The following values are all machine-learning estimates of the named functional's results, rather than calculations or measurements. Some random noise has been added.

What does estimated r²SCAN+rVV10 give for the work of adhesion (energy per area to part the interface into relaxed surfaces, leaving the impurity where the energy is lower) of W (110) in contact with YAlO3 (010) (orthorhombic perovskite structure) across an interface containing 2.7e14 atoms/cm² of O (remark: this method failed a lab check: a work of adhesion's change between two substrates)? 3.06 J/m2.
For a pair made of sulfur at a substitutional site and a copper interstitial defect in cubic diamond (carbon), the complex binding energy (neutral pair from neutral constituents, positive means attraction) expected from estimated HSE06 is 1.28 eV.
In this work, the pairing energy (neutral pair from neutral constituents, energy cost of separating the pair) for the complex formed by niobium replacing zinc and the molybdenum interstitial in cubic ZnSe at the estimated HSE06 level is about 2.44 eV.
Next is Au (001) in contact with SiO2 (101) (α-cristobalite structure) across an interface containing C at a coverage of 1/4 ML (remark: not checked against measurements), where estimated r2SCAN puts the relaxed separation work at 0.0 J/m2.
Applied to a Be atom occupying a Si lattice site next to Ta in an interstitial position (Be_Si–Ta_i) in zinc-blende Si0.5Ge0.5 (an ordered alloy), estimated HSE06 gives the binding energy E_b (neutral defects, energy released on pairing) as 2.13 eV.
